- cubic NiMnSb(111) on a cubic potassium nickel trifluoride (100) substrate: ML-r2SCAN+rVV10 with HSE06 band edges (remark: this method failed a lab check) electron injection barrier 2.39 eV
- lithium actinium aluminum sulfide (Li₂AcAlS₄) (space group I4̄2m), (1 0 1) surface: ML-DFT-r2SCAN ionisation energy 5.42 eV